Li4Mg3Ag2Br12 (I-42m) was studied in ML-r2SCAN+rVV10, where its hole mass equals 3.5 m_e.
RbKLiAs (P21/m) was studied in ML-r2SCAN+rVV10, where its hole mass equals 3.05 m_e.
Within ML-r²SCAN, LuGa6O12H3 (R3c) is found to have a hole mass of 7.3 m_e.
CaLa2S4 (Pnma) was studied in ML-r2SCAN+rVV10, where its hole mass equals 1.38 m_e.
Within ML-r2SCAN+rVV10, Cd4Te5W4Se5 (R3c) is found to have a hole mass of 1.16 m_e.
Within ML-r²SCAN, RbGeIO6 (P312) is found to have a hole mass of 13.5 m_e.
Cu2ZnSi25Te2Se50 (Pnnm) was studied in ML-r2SCAN+rVV10, where its hole mass equals 3.00 m_e.
Within ML-r2SCAN+U, K3MgV2F9 (P-3m1) is found to have a hole mass of 27.5 m_e.
CH4O7P2Pu (P-1) was studied in ML-r2SCAN+rVV10, where its hole mass equals 12.7 m_e.
Li6Pb3P4Se16 (R3m) was studied in ML-r²SCAN, where its hole mass equals 1.45 m_e.
KMgPO4 (Pna21) was studied in ML-r²SCAN, where its hole mass equals 8.1 m_e.
Within ML-r²SCAN, CdP2O6 (P6_3/mcm) is found to have a hole mass of 1.94 m_e.
Within ML-r²SCAN, SnAmBa2O6 (Fm-3m) is found to have a hole mass of 1.94 m_e.
AlTaHf4Ba6K2O20 (P-1) was studied in ML-r²SCAN, where its hole mass equals 2.67 m_e.
Within ML-r2SCAN+rVV10, NH4HF2 (Pmna) is found to have a hole mass of 8.6 m_e.
SnAgSr5As4P (P1) was studied in ML-r²SCAN, where its hole mass equals 0.62 m_e.
VZrMg2O6 (P1) was studied in ML-r2SCAN+U, where its hole mass equals 9.0 m_e.
HgAuNa2F8 (P-1) was studied in ML-r²SCAN, where its hole mass equals 16.9 m_e.
Within ML-HSE06 with spin-orbit coupling where it matters, averaged at 300 K, GeSi7 (I-42m) (carriers: holes) is found to have a mean hole mass in HSE06 of 0.319 mₑ.
Within ML-r2SCAN+rVV10, Cd6B2Te3I12 (C2/c) is found to have a hole mass of 2.56 m_e.
AgCuSO4 (I-4) was studied in ML-r²SCAN, where its hole mass equals 4.3 m_e.
Na6MgBr8 (Fm-3m) was studied in ML-r2SCAN+rVV10, where its hole mass equals 3.14 m_e.
ZnHgCa2S4 (I-4) was studied in ML-r2SCAN+rVV10, where its hole mass equals 1.94 m_e.
Within ML-r²SCAN, MgBiO2F (P4mm) is found to have a hole mass of 1.52 m_e.